ML-r²SCAN with spin–orbit coupling predicts that monoclinic UCu2H2W2O10 in C2, no. 5 has a SOC-corrected r2SCAN band gap of 1.26 eV.
ML-r²SCAN with spin–orbit coupling predicts that monoclinic ordered Na0.4Li1.6O in C2/m, no. 12 has a SOC-corrected r2SCAN band gap of 4.44 eV.
ML-r²SCAN with spin–orbit coupling gives monoclinic Ge12H12Cl2N2Te in P21/m, no. 11 a SOC-corrected r2SCAN band gap of 1.49 eV.
ML-r²SCAN with spin–orbit coupling predicts that triclinic C12H22O4Pb in P-1, no. 2 has a SOC-corrected r2SCAN band gap of 4.45 eV.
ML-r²SCAN with spin–orbit coupling predicts that monoclinic SrCa6ZnSi4 in P21/c, no. 14 has a SOC-corrected r2SCAN band gap of 0.47 eV.
ML-r²SCAN with spin–orbit coupling gives triclinic Ra(PF6)2 in P1, no. 1 a SOC-corrected r2SCAN band gap of 8.11 eV.
ML-r²SCAN with spin–orbit coupling gives Sc3BO6 in R-3 a SOC-corrected r2SCAN band gap of 4.78 eV.
ML-r²SCAN with spin–orbit coupling gives NaCaVO4 in Cmcm a SOC-corrected r2SCAN band gap of 4.03 eV.
ML-r²SCAN with spin–orbit coupling gives monoclinic C6H6N4S2 in P21/c, no. 14 a SOC-corrected r2SCAN band gap of 2.99 eV.
ML-r²SCAN with spin–orbit coupling gives hexagonal Be2BO2(BO3) in P-6m2, no. 187 a SOC-corrected r2SCAN band gap of 6.26 eV.
ML-r²SCAN with spin–orbit coupling predicts that triclinic Ca4SnN4 in P-1, no. 2 has a SOC-corrected r2SCAN band gap of 1.40 eV.
ML-r²SCAN with spin–orbit coupling gives monoclinic Cs3K15I8Br10 in C2/m, no. 12 a SOC-corrected r2SCAN band gap of 4.29 eV.
ML-r²SCAN with spin–orbit coupling predicts that monoclinic YScO3 in P21/c, no. 14 has a SOC-corrected r2SCAN band gap of 4.86 eV.
ML-r²SCAN with spin–orbit coupling gives GeSi2 in P42/ncm a SOC-corrected r2SCAN band gap of 0.69 eV.
ML-r²SCAN with spin–orbit coupling gives C12H16BaK2P12O16 in C2/m a SOC-corrected r2SCAN band gap of 4.29 eV.
ML-r²SCAN with spin–orbit coupling gives AgBSe4O14 in P21/c a SOC-corrected r2SCAN band gap of 2.16 eV.